| crystal | method | remark | CBM of the second layer relative to the first layer [eV] |
|---|---|---|---|
| AlAsP (P fraction 0.4375)/ZnMgSe (Zn fraction 0.6875) interface, coherently strained to (001)-oriented GaAs | ML-HSE06+SOC | this method failed a lab check | 0.1 |